Values estimated by a neural network for known or invented materials

Calculations on 1L-MoSe2 contacted by rhodium(100) with ML-r2SCAN+rVV10 yield an unrelaxed work of adhesion of 1.55 J m⁻². Calculations on RaAl6SiWO15 in P-4 with ML-DFT (r2SCAN) yield a predicted band-gap energy of 4.28 eV. With ML-DFT (r2SCAN), we obtain for Li2VSeO6 in Pnn2 a valence-band hole effective mass of 13.6 m_0. Calculations on Rb2KZrSeClF4 in I4mm with ML-DFT (r2SCAN) yield a valence-band hole effective mass of 3.01 m_0. Calculations on a-Zr0.51Sr0.29La0.2O1.61 with ML-r2SCAN with HSE06's shift (remark: a learned potential made the glass; this method failed a lab check) yield a predicted Tauc gap energy ET of 5.23 eV. Calculations on a-Zn0.69Hf0.25Ca0.06O1.25 with ML-DFT (r2SCAN) (remark: a learned potential made the glass) yield an ε(0) of 15.0. Calculations on AlB in I41/amd with ML-DFT (r2SCAN) yield a direction-averaged coefficient of linear thermal expansion (CLTE) at 300 K of 10.9 10⁻⁶/K. Calculations on Co2NbSe3 in P21/m with ML-r2SCAN+rVV10 yield a Drude plasma frequency of 0.88 eV. Calculations on Im-3m Ta(100) on P21/c As2Se3(010) with ML-r2SCAN+rVV10 (remark: this method failed a lab check) yield a work of separation per unit area of 3.69 J m⁻². With ML-r2SCAN+rVV10, we obtain for amorphous N40Al38Hf22 oxide (remark: a learned potential made the glass) a formation energy per atom (E_form) of -2.63 eV per atom. Calculations on SrMg3Cd12In4S22 in R3m with ML-r2SCAN+rVV10 yield an effective mass of electrons of 0.206 m_0. Calculations on a-Ge0.53Nb0.47O2.235 with ML-r2SCAN+rVV10 (remark: a learned potential made the glass) yield a formation energy per atom (E_form) of -2.27 eV per atom. With ML-DFT (r2SCAN), we obtain for Ca6Mg2Al4Ge5Pd2 in Cmmm an E_f of -0.66 eV per atom. With ML-r2SCAN+rVV10, we obtain for a-Sb36Se52Zn12 (remark: a learned potential made the glass) a mass density of 5.25 g/cm³. Calculations on a-SiLaCaOxNy (Si:La:Ca = 63:20:17, O:N = 32:68) with ML-r2SCAN with HSE06's shift (remark: a learned potential made the glass; this method failed a lab check) yield a predicted Tauc gap energy ET of 4.13 eV. With ML-hybrid DFT (HSE06), we obtain for an O vacancy in Ba2YHO3 in P4/nmm (remark: further charges may be stable) a trap level Et − Ev (+1/0) of 3.59 eV. Calculations on a film of TiW(110) (Fd-3m) [bcc (110)] on barium zirconate (100) (Pm-3m) with ML-r2SCAN+rVV10 (remark: this method failed a lab check) yield a work of separation per unit area of 2.03 J m⁻². Calculations on the silicon(111)/cobalt aluminide interface, with Ge segregated at the interface with ML-DFT (r2SCAN) yield an interfacial energy of 0.73 J m⁻². Calculations on the aluminum phosphide (001)/α-FeSi2 interface with ML-r2SCAN with HSE06 band edges (remark: this method failed a lab check) yield an Ec − EF at the interface of 0.75 eV. With ML-hybrid DFT (HSE06), we obtain for Ag2BiGeO5 in Cc a predicted band-gap energy of 0.87 eV. Calculations on Mg2CdCoPt4O12 in P3 with ML-r2SCAN+U yield a predicted band-gap energy of 1.86 eV. Calculations on Ag3Li3In4O9 in P2/m with ML-hybrid DFT (HSE06) yield an optical dielectric constant of 4.17. Calculations on RaSr3Zr4O12 in I4mm with ML-r2SCAN+rVV10 yield a predicted band-gap energy of 3.86 eV. With ML-r2SCAN+U, we obtain for CuNi2CrO6 in P-62m a bulk modulus B0 of 182 GPa.